- YZr3Ru2 in #204: ML-r²SCAN opaque-surface solar absorptance α_sol 42.7 %
- Pd8Ge2Si in C2/m: ML-r²SCAN opaque-surface solar absorptance α_sol 40.5 %
- Hf2RhPd5 in #55: ML-r²SCAN opaque-surface solar absorptance α_sol 47.6 %
- Ge2NiTe6 in #12: ML-r²SCAN+rVV10 opaque-surface solar absorptance α_sol 45.8 %